Estimated by a model fitted to DFT

| formula | system | method | remark | result |
|---|---|---|---|---|
| monoclinic HfO2 | As on interstitial sites in charge state +1 | surrogate HSE06 | - | long-range migration barrier 2.61 eV |
| beta-SiC | Be_i-Cu_i pair | ML-HSE06 | shallow levels aren't counted | +3/+1 level, VBM-referenced 0.98 eV |
| wurtzite GaN | single Y atom replacing Ga immediately neighbouring the Be_Ga substitutional defect | surrogate HSE06 | - | charge-neutral pair binding energy 0.36 eV |
| α-Al2O3 | Li_Al-Re_Al complex | estimated HSE06 | - | complex binding energy, Li_Al(-1) + Re_Al(+2) → Li_Al–Re_Al(+1) 2.46 eV |